# ML estimates for real and hypothetical materials (not calculations)

Crystal; Space group; Functional; Free-carrier plasma frequency [eV]
tetragonal NiCuZn4; I4/mcm; ML-r²SCAN; 6.6
monoclinic Ba2Cu; C2/m; ML-r²SCAN; 2.2